# Estimates from a network trained on simulations

Compound & Symmetry & Theory & Result \\
\hline
TiMnIr2 & P4/mmm & ML-r2SCAN meta-GGA & ω$_{p}$ 3.7 eV \\
Ca$_{2}$SrBa$_{3}$ & P4/mmm & ML-r2SCAN meta-GGA & ω$_{p}$ 1.9 eV \\
Ga$_{3}$ScGe$_{3}$ & R$\bar{3}$ & ML-r2SCAN meta-GGA & ω$_{p}$ 2.8 eV \\
Ru$_{2}$LaSrO$_{6}$ & Pmn2$_{1}$ & ML-r2SCAN, from the Fermi surface & average plasma frequency 1.8 eV \\
AlAu$_{2}$Sc$_{2}$ & P4/mbm & ML-r2SCAN meta-GGA & ω$_{p}$ 4.3 eV \\
Y2SnIn & P4/mmm & ML-r2SCAN meta-GGA & ω$_{p}$ 4.3 eV \\
SPd & R$\bar{3}$m & ML-r2SCAN meta-GGA & ω$_{p}$ 3.8 eV \\
Pd$_{8}$Fe$_{2}$Ge & Immm & ML-r2SCAN meta-GGA & ω$_{p}$ 3.8 eV \\
AlRuTi$_{2}$ & Pmma & ML-r2SCAN meta-GGA & ω$_{p}$ 2.7 eV \\
Sn$_{5}$AlHf$_{6}$Ce$_{5}$ & Pm & ML-r2SCAN meta-GGA & ω$_{p}$ 1.7 eV \\
Sr3EuRu2O9 & P-31m & ML-r2SCAN meta-GGA & ω$_{p}$ 1.0 eV \\
CuAuLi$_{2}$ & Cm & ML-r2SCAN meta-GGA & ω$_{p}$ 6.4 eV \\
Ni$_{4}$Nd$_{7}$CaAs$_{12}$ & Cmmm & ML-r2SCAN meta-GGA & ω$_{p}$ 3.1 eV \\
BaCa3Hg4 & Pm & ML-r2SCAN meta-GGA & ω$_{p}$ 3.1 eV \\
Al$_{9}$Zn$_{3}$S$_{16}$ & R3m & ML-r2SCAN+rVV10, from the Fermi surface & average plasma frequency 2.2 eV \\
AcGe3 & I4/mmm & ML-r2SCAN, from the Fermi surface & average plasma frequency 4.7 eV \\
HfPt6Al & C2/c & ML-r2SCAN meta-GGA & ω$_{p}$ 3.3 eV \\
Hf3Rh2Pd & P4/mmm & ML-r2SCAN meta-GGA & ω$_{p}$ 5.5 eV \\
Ni$_{2}$Ru$_{2}$Mg & P4/mbm & ML-r2SCAN meta-GGA & ω$_{p}$ 3.4 eV \\
Ti$_{2}$MnTe$_{4}$ & C2/m & ML-r2SCAN, from the Fermi surface & average plasma frequency 1.4 eV \\
Zn$_{2}$MgCa$_{2}$ & Cmmm & ML-r2SCAN meta-GGA & ω$_{p}$ 5.4 eV \\
MgAg3Ga3 & R-3 & ML-r2SCAN meta-GGA & ω$_{p}$ 5.2 eV \\
Sn$_{3}$Rh$_{12}$Ta & P4/mmm & ML-r2SCAN meta-GGA & ω$_{p}$ 3.7 eV \\
Rh$_{3}$Pt$_{8}$NiY$_{2}$Ca$_{2}$ & P4/nmm & ML-r2SCAN meta-GGA & ω$_{p}$ 3.8 eV \\